Surrogate-model predictions

Formula, Theory, Remark, Work of separation [J/m²]
film of TmIn3(110) [Pm-3m] on AgInTe2(110) [I-42d], ML-predicted r2SCAN+rVV10, this method failed a lab check: work of separation, 1.34
film of W(100) [Pm-3n] on IrGe(001) [Pnma], ML-predicted r2SCAN+rVV10, -, 4.36
film of Ti5Te4(110) [I4/m] on ZrGe(001) [Pnma], ML-predicted r2SCAN+rVV10, -, 1.32
film of TiSi2(111) [Fddd] on CuAl2(101) [I4/mcm], ML-predicted r2SCAN+rVV10, -, 2.66
P4/nmm Ba2OTe(001) on P4/nmm BaHBr(001), ML-predicted r2SCAN+rVV10, -, 0.2
film of TbMg(110) [Pm-3m] on LaPt2(111) [Fd-3m], ML-predicted r2SCAN+rVV10, -, 2.31
film of HfRu(100) [Pm-3m] on ThNiSn(110) [F-43m], ML-predicted r2SCAN+rVV10, this method failed a lab check: work of separation, 3.81
film of Mo3B2(201) [P4/mbm] on LiTl(110) [Pm-3m], ML-predicted r2SCAN+rVV10, -, 2.29
film of MgV2O6(10-1) [C2/m] on In2Ge2O7(010) [C2/m], ML-predicted r2SCAN+rVV10, -, 0.8
film of NiSb(10-10) [P63/mmc] on YRh2(110) [Fd-3m], ML-predicted r2SCAN+rVV10, -, 2.83
film of MoN(10-10) [P63mc] on NbFeSb(110) [F-43m], ML-predicted r2SCAN+rVV10, this method failed a lab check: work of separation, 2.97
film of Ru(10-11) [P63/mmc] on FeSn(0001) [P6/mmm], ML-predicted r2SCAN+rVV10, -, 4.78
film of AuSn4(001) [Ccce] on ZrN(100) [Fm-3m], ML-predicted r2SCAN+rVV10, -, 1.22
film of NbN(10-10) [P-6m2] on CdS(110) [F-43m], ML-predicted r2SCAN+rVV10, this method failed a lab check: work of separation, 0.45
film of LaZn5(0001) [P6/mmm] on Ta4AlC3(0001) [P63/mmc], ML-predicted r2SCAN+rVV10, -, 4.09
film of Xe(111) [Fm-3m] on BaBr2(001) [Pnma], ML-predicted r2SCAN+rVV10, -, 0.14
Pm-3m TiRu(100) on I4/m Ti4O5(001), ML-predicted r2SCAN+rVV10, -, 3.48
film of Sc2Te3(001) [Fddd] on CdSnP2(110) [I-42d], ML-predicted r2SCAN+rVV10, -, 1.01
Ca(001)/Ta-terminated Ta2N(10−11) interface, ML-predicted r2SCAN+rVV10, "this method has passed no lab check, and failed one on pairs that react", 2.51
Fm-3m LiF(100) on Ibam SiSe2(010), ML-predicted r2SCAN+rVV10, -, 0.17
film of PdCoO2(0001) [R-3m] on MnPd(110) [P4/mmm], ML-predicted r2SCAN+rVV10, -, 4.21
Au(001)/LaInO3(100) interface, ML-predicted r2SCAN+rVV10, this method failed a lab check: a work of adhesion's change between two substrates, 1.12
film of ThRh3(100) [Pm-3m] on PdSe2(001) [Pbca], ML-predicted r2SCAN+rVV10, this method failed a lab check: work of separation, 2.6
R-3m AgScO2(01-12) on C2/m Lu2Si2O7(010), ML-predicted r2SCAN+rVV10, -, 1.56